Estimates for ideal, clean interfaces

compound & method & remark & result \\
\hline
I-4 ZnAl2Se4(100) on P4/nmm Bi2OS2(001) & ML-estimated r2SCAN+rVV10 & - & work of separation per unit area 0.22 J/m2 \\
Na(100) [Im$\bar{3}$m]/CdZnTe$_2$(001) [P$\bar{4}$m2] [zincblende (100)] junction & ML-estimated r2SCAN+rVV10 & this method failed a lab check: work of separation & work of separation per unit area 0.83 J/m2 \\
CoB(210) [Pnma]/BaTiO$_3$(010) [Amm2] junction & ML-estimated r2SCAN+rVV10 & this method failed a lab check: work of separation & work of separation per unit area 1.1 J/m2 \\
LaZn$_5$(0001) [P6/mmm]/PdSb$_2$(111) [Pa$\bar{3}$] junction & ML-estimated r2SCAN+rVV10 & - & work of separation per unit area 2.4 J/m2 \\
HfIr$_3$(100) [Pm$\bar{3}$m]/CaCd$_2$Sb$_2$(0001) [P$\bar{3}$m1] junction & ML-estimated r2SCAN+rVV10 & this method failed a lab check: work of separation & work of separation per unit area 2.79 J/m2 \\
Cu$_3$Au(111)/LiCl(110) interface & ML-estimated r2SCAN+rVV10 & this method failed a lab check: a work of adhesion's change between two substrates & interface separation energy 0.44 J/m2 \\
ScRh$_3$(111) [Pm$\bar{3}$m]/ScAl$_3$(100) [Pm$\bar{3}$m] junction & ML-estimated r2SCAN+rVV10 & - & work of separation per unit area 4.3 J/m2 \\
NdCd(100) [Pm$\bar{3}$m]/NdRhO$_3$(100) [Pnma] junction & ML-estimated r2SCAN+rVV10 & this method failed a lab check: work of separation & work of separation per unit area 4.69 J/m2 \\
Fm-3m Ag(100) on P63mc MgTe(10-10) & ML-estimated r2SCAN+rVV10 & this method failed a lab check: work of separation & work of separation per unit area 0.87 J/m2 \\
VRh$_3$(111) [Pm$\bar{3}$m]/LaPt$_2$(111) [Fd$\bar{3}$m] junction & ML-estimated r2SCAN+rVV10 & - & work of separation per unit area 3.72 J/m2 \\
P41212 TeO2(101) on Pnma ScAlO3(110) & ML-estimated r2SCAN+rVV10 & - & work of separation per unit area 1.6 J/m2 \\
ScSi(010) [Cmcm]/TaN(11$\bar{2}$0) [P$\bar{6}$m2] junction & ML-estimated r2SCAN+rVV10 & - & work of separation per unit area 2.81 J/m2 \\
NdGa$_2$(0001) [P6/mmm]/RbNdO$_2$(10$\bar{1}$4) [R$\bar{3}$m] junction & ML-estimated r2SCAN+rVV10 & this method failed a lab check: work of separation & work of separation per unit area 1.01 J/m2 \\
Ni(111)/VB(101) interface & ML-estimated r2SCAN+rVV10 & this method has passed no lab check, and failed one on pairs that react & interface separation energy 4.37 J/m2 \\
Pnma PtSi(011) on P63/mmc PtSn(10-10) & ML-estimated r2SCAN+rVV10 & - & work of separation per unit area 2.36 J/m2 \\
Ti(10$\bar{1}$1) [P6$_3$/mmc]/TiB(101) [Pnma] junction & ML-estimated r2SCAN+rVV10 & - & work of separation per unit area 5.5 J/m2 \\